Machine-learning estimates, not calculations

[ML-predicted r2SCAN+rVV10] P42/n Hf3Ge (100) grown on P63/mmc Os (10-10): work of separation = 5.2 J/m²
[ML-predicted r2SCAN+rVV10] P63/mmc Pm (0001) grown on P63/mmc MoS2 (0001) (remark: this method failed a lab check: work of separation): work of separation = 1.7 J/m²